Machine-learning estimates, not calculations

{"compound": "β-Ga2O3", "system": "Be–Cl complex (Be_i–Cl_i)", "method": "estimated HSE06", "association energy (isolated defects minus complex) for Be_i[2+] + Cl_i[1+] → (Be_i-Cl_i)[3+] [eV]": -0.37}
{"compound": "alpha-quartz SiO2", "space_group": "P3221", "system": "Te on O's site next to a vacancy of Si", "method": "ML-HSE06", "association energy (isolated defects minus complex) for Te_O[1+] + V_Si[0] → (Te_O-V_Si)[1+] [eV]": 8.97}
{"compound": "ZnSe", "space_group": "F-43m", "system": "Pd hopping between interstitial positions, zinc-blende, q = 0", "method": "ML-r²SCAN", "migration barrier [eV]": 0.43}
{"compound": "wurtzite AlN", "space_group": "P63mc", "system": "As on N's site next to interstitial H", "method": "ML-HSE06", "association energy (isolated defects minus complex) for As_N[2+] + H_i[1+] → (As_N-H_i)[3+] [eV]": -0.54}
{"compound": "SiC", "space_group": "F-43m", "system": "Y migration by the vacancy mechanism, 3C, on Si's site, paired with a vacancy of Si, charge 0", "method": "ML-estimated r²SCAN", "migration barrier [eV]": 5.37}
{"compound": "m-ZrO2", "system": "Be–Nb complex (Be_Zr–Nb_Zr)", "method": "surrogate HSE06", "association energy (isolated defects minus complex) for Be_Zr[2−] + Nb_Zr[1+] → (Be_Zr-Nb_Zr)[1−] [eV]": 0.65}
{"compound": "theta-Al2O3", "system": "Ge–La complex (Ge_Al–La_Al)", "method": "ML-estimated HSE06", "remark": "shallow levels aren't counted", "(1+/1−) charge transition level below the CBM [eV]": 1.44}
{"compound": "ZB InP", "system": "C–Te complex (C_In–Te_P)", "method": "ML-HSE06", "association energy (isolated defects minus complex) for C_In[1−] + Te_P[1+] → (C_In-Te_P)[0] [eV]": 1.2}
{"compound": "TiO2", "space_group": "I4_1/amd", "system": "diffusion of Ti-site P via Ti vacancies, anatase, q = -3", "method": "ML-estimated HSE06", "migration barrier [eV]": 2.66}
{"compound": "wurtzite ZnO", "system": "Ga–O complex (Ga_Zn–O_Zn)", "method": "estimated HSE06", "association energy (isolated defects minus complex) for Ga_Zn[1+] + O_Zn[1+] → (Ga_Zn-O_Zn)[2+] [eV]": -0.11}
{"compound": "bixbyite In2O3", "space_group": "Ia-3", "system": "C–Cl complex (C_O–Cl_O)", "method": "ML-predicted HSE06", "remark": "shallow levels aren't counted", "(7+/5+) charge transition level above the VBM [eV]": 1}
{"compound": "2H-MoS2", "space_group": "P63/mmc", "system": "As on Mo's site next to Ga on Mo's site", "method": "ML-estimated HSE06", "association energy (isolated defects minus complex) for As_Mo[1−] + Ga_Mo[1−] → (As_Mo-Ga_Mo)[2−] [eV]": 0.19}
{"compound": "cubic Sc2O3", "space_group": "Ia-3", "system": "Si on Sc's site next to interstitial vanadium (V, which isn't a vacancy)", "method": "ML-predicted HSE06", "remark": "shallow levels aren't counted", "(2+/1+) charge transition level above the VBM [eV]": 4.24}
{"compound": "diamond cubic Si", "space_group": "Fd-3m", "system": "Ge on Si's site next to interstitial Mn", "method": "surrogate HSE06", "association energy (isolated defects minus complex) for Fermi energy at the conduction band edge [eV]": 0.02}
{"compound": "HfO2", "space_group": "Pca2_1", "system": "Fe–Mn complex (Fe_i–Mn_i)", "method": "surrogate HSE06", "association energy (isolated defects minus complex) for Fe_i[1+] + Mn_i[2+] → (Fe_i-Mn_i)[3+] [eV]": 0.02}
{"compound": "rutile SnO2", "space_group": "P4_2/mnm", "system": "F–Li complex (F_O–Li_i)", "method": "ML-estimated HSE06", "association energy (isolated defects minus complex) for Fermi energy at the valence band edge [eV]": -0.34}
{"compound": "cubic ZnTe", "system": "Li–H complex (Li_Zn–H_i)", "method": "ML-HSE06", "association energy (isolated defects minus complex) for Li_Zn[1−] + H_i[1−] → (Li_Zn-H_i)[2−] [eV]": -0.29}
{"compound": "rocksalt MgO", "system": "Ag–Ge complex (Ag_Mg–Ge_Mg)", "method": "surrogate HSE06", "association energy (isolated defects minus complex) for neutral pair from neutral constituents [eV]": 2.37}
{"compound": "NiSi", "space_group": "Pnma", "system": "diffusion of Ni-site W via Ni vacancies, orthorhombic", "method": "estimated r²SCAN", "migration barrier [eV]": 2.44}
{"compound": "CuAu-type InGaAs2", "system": "S–Sb complex (S_As–Sb_In), an ordered alloy", "method": "ML-HSE06", "association energy (isolated defects minus complex) for neutral pair from neutral constituents [eV]": -0.05}
{"compound": "beta-Si3N4", "system": "Ta–vacancy complex (Ta_Si–V_Si)", "method": "surrogate HSE06", "association energy (isolated defects minus complex) for Ta_Si[1+] + V_Si[0] → (Ta_Si-V_Si)[1+] [eV]": 1.01}
{"compound": "hexagonal La2O3", "system": "Ga–Y complex (Ga_La–Y_La)", "method": "surrogate HSE06", "association energy (isolated defects minus complex) for Ga_La[2−] + Y_La[0] → (Ga_La-Y_La)[2−] [eV]": 0.12}
{"compound": "HfZrO4", "space_group": "Pc", "system": "Si–N complex (Si_Hf–N_i), an ordered alloy", "method": "ML-estimated HSE06", "association energy (isolated defects minus complex) for Si_Hf[0] + N_i[2+] → (Si_Hf-N_i)[2+] [eV]": 1.71}
{"compound": "BeO", "space_group": "P6_3mc", "system": "Pt hopping between interstitial positions, wurtzite, q = +2", "method": "ML-estimated HSE06", "migration barrier [eV]": 1.43}
{"compound": "α-quartz GeO2", "system": "Ta–N complex (Ta_Ge–N_i)", "method": "ML-HSE06", "remark": "shallow levels aren't counted", "(3+/2+) charge transition level above the VBM [eV]": 0.86}
{"compound": "ZrSiO4", "space_group": "I4_1/amd", "system": "diffusion of O-site Se via O vacancies, zircon-type, q = -2", "method": "ML-estimated r²SCAN", "migration barrier [eV]": 4.33}
{"compound": "hexagonal GaN", "system": "Y–vacancy complex (Y_Ga–V_Ga)", "method": "estimated HSE06", "association energy (isolated defects minus complex) for Y_Ga[0] + V_Ga[1+] → (Y_Ga-V_Ga)[1+] [eV]": 0.46}
{"compound": "TiN", "space_group": "Fm-3m", "system": "diffusion of N-site Sn via N vacancies, rock-salt", "method": "estimated r²SCAN", "migration barrier [eV]": 4.18}
{"compound": "tetragonal SrTiO3", "space_group": "I4/mcm", "system": "Ag–F complex (Ag_Sr–F_O)", "method": "estimated HSE06", "remark": "shallow levels aren't counted", "(1+/0) charge transition level above the VBM [eV]": 0.61}
{"compound": "cubic GaAs", "system": "Ca–Mg complex (Ca_Ga–Mg_Ga)", "method": "ML-estimated HSE06", "remark": "shallow levels aren't counted", "(1−/2−) charge transition level above the VBM [eV]": 0.32}
{"compound": "AlAs", "space_group": "F-43m", "system": "Ga migration by the interstitial mechanism, zinc-blende, charge +1", "method": "estimated r²SCAN", "migration barrier [eV]": 1.22}
{"compound": "InGaZnO4 (IGZO)", "space_group": "P2/m", "system": "antisite zinc on the gallium sublattice paired with a potassium-for-zinc substitution, ordered arrangement of the alloy atoms", "method": "estimated HSE06", "association energy (isolated defects minus complex) for K_Zn[0] + Zn_Ga[1−] → (K_Zn-Zn_Ga)[1−] [eV]": 0.21}